Surrogate-model predictions (not simulated directly).

When N replacing O in sodium barium titanium oxide (Na2BaTiO4) (I-42m) is calculated with ML-r2SCAN with HSE06 band edges (remark: further charges may be stable), the acceptor ionization energy (0/−1) is 2.71 eV.
When N replacing O in barium nickel oxide (BaNiO2) (Cmcm) is calculated with ML-HSE (remark: further charges may be stable), the acceptor ionization energy (0/−1) is 1.38 eV.
We ran ML-HSE on a missing N atom in BaGe6N8 (Imm2) (remark: further charges may be stable) and found that its acceptor ionization energy (0/−1) is 2.77 eV.
When C on P's site in RuP4 (P-1) is calculated with ML-r2SCAN with HSE06 band edges (remark: further charges may be stable), the acceptor ionization energy (0/−1) is 0.44 eV.
When interstitial N in Ni4P6N12S (I-43m) is calculated with ML-r2SCAN with HSE06 band edges (remark: further charges may be stable), the acceptor ionization energy (0/−1) is 2.43 eV.
We ran ML-HSE on Cr on Ga's site in CdGaPS (R3m) (remark: further charges may be stable) and found that its acceptor ionization energy (0/−1) is 1.22 eV.
When a missing N atom in Cd2GeN4 (Pnma) is calculated with ML-DD-RSH-CAM (remark: further charges may be stable), the acceptor ionization energy (0/−1) is 2.01 eV.
We ran ML-HSE on interstitial S in Ag3NbS4 (P-43m) (remark: further charges may be stable) and found that its acceptor ionization energy (0/−1) is 2.08 eV.
We ran ML-r2SCAN with HSE06 band edges on Sn replacing Ga in gallium phosphide (GaP) (P6_3mc) (remark: further charges may be stable) and found that its acceptor ionization energy (0/−1) is 2.03 eV.
When Fe replacing In in indium aluminum antimonide (InAl2Sb3) (Cc) is calculated with ML-DD-RSH-CAM (remark: further charges may be stable), the acceptor ionization energy (0/−1) is 0.33 eV.
We ran ML-HSE on C on P's site in BP (F-43m) (remark: further charges may be stable) and found that its acceptor ionization energy (0/−1) is 0.09 eV.
We ran ML-HSE on Cl on S's site in SrS (Fm-3m) (remark: further charges may be stable) and found that its acceptor ionization energy (0/−1) is 3.86 eV.
When Sr vacancy in Sr2Sn (Pnma) is calculated with ML-r2SCAN with HSE06 band edges (remark: further charges may be stable), the acceptor ionization energy (0/−1) is 0.00 eV.
We ran ML-HSE on Mn on In's site in Cu2InAlS4 (I-42m) (remark: further charges may be stable) and found that its acceptor ionization energy (0/−1) is 0.42 eV.
We ran ML-DD-RSH-CAM on a missing N atom in Zn2PN3 (Imm2) (remark: further charges may be stable) and found that its acceptor ionization energy (0/−1) is 3.27 eV.
When N replacing O in BaSn(AsO4)2 (C2/m) is calculated with ML-HSE (remark: further charges may be stable), the acceptor ionization energy (0/−1) is 2.62 eV.
We ran ML-r2SCAN with HSE06 band edges on a missing F atom in radium titanium fluoride (RaTiF6) (Cmme) (remark: further charges may be stable) and found that its acceptor ionization energy (0/−1) is 6.82 eV.
When N replacing P in manganese phosphide (MnP4) (P-1) is calculated with ML-r2SCAN with HSE06 band edges (remark: further charges may be stable), the acceptor ionization energy (0/−1) is 1.19 eV.
When As on Se's site in La4P2Se3 (C2/c) is calculated with ML-r2SCAN+rVV10 with HSE06 band edges (remark: further charges may be stable), the acceptor ionization energy (0/−1) is 0.33 eV.
When a missing Na atom in Na6AsPSe6S2 (Cm) is calculated with ML-r2SCAN with HSE06 band edges (remark: further charges may be stable), the acceptor ionization energy (0/−1) is 0.70 eV.
When interstitial Sb in MgSb2O6 (P42/mnm) is calculated with ML-r2SCAN with HSE06 band edges (remark: further charges may be stable), the acceptor ionization energy (0/−1) is 3.52 eV.
We ran ML-r2SCAN with HSE06 band edges on a missing Ba atom in barium indium oxide (Ba3In2O6) (R-3c) (remark: further charges may be stable) and found that its acceptor ionization energy (0/−1) is 0.61 eV.
When B replacing Si in Ga2SiO5 (Pnma) is calculated with ML-r2SCAN with HSE06 band edges (remark: further charges may be stable), the acceptor ionization energy (0/−1) is 1.71 eV.
When Cu on Se's site in Cu2GeSeS2 (Cmc21) is calculated with ML-r2SCAN+rVV10 with HSE06 band edges (remark: further charges may be stable), the acceptor ionization energy (0/−1) is 0.55 eV.
When Cl replacing O in KLi2LaSi6O15 (Imma) is calculated with ML-HSE (remark: further charges may be stable), the acceptor ionization energy (0/−1) is 5.33 eV.
When Y on Zn's site in ZnTe (F-43m) is calculated with ML-HSE (remark: further charges may be stable), the acceptor ionization energy (0/−1) is 2.19 eV.
When Fe replacing Sr in strontium scandium sulfide (SrSc2S4) (Pnma) is calculated with ML-r2SCAN with HSE06 band edges (remark: further charges may be stable), the acceptor ionization energy (0/−1) is 1.89 eV.
We ran ML-HSE on Sb replacing Ge in Mg2GeTe4 (P-6) (remark: further charges may be stable) and found that its acceptor ionization energy (0/−1) is 0.94 eV.
We ran ML-HSE on N replacing O in CsK2Ho(PO4)2 (P-3m1) (remark: further charges may be stable; 4f levels left out) and found that its acceptor ionization energy (0/−1) is 2.72 eV.
We ran ML-r2SCAN with HSE06 band edges on a missing Rb atom in rubidium yttrium chromium oxide (RbY6CrO11) (P2) (remark: further charges may be stable) and found that its acceptor ionization energy (0/−1) is 1.09 eV.
When Mg replacing Al in aluminum nitride (AlN) (P6_3mc) is calculated with ML-r2SCAN with HSE06 band edges (remark: further charges may be stable), the acceptor ionization energy (0/−1) is 0.95 eV.
When interstitial O in K3VO3S (P21/m) is calculated with ML-r2SCAN with HSE06 band edges (remark: further charges may be stable), the acceptor ionization energy (0/−1) is 2.89 eV.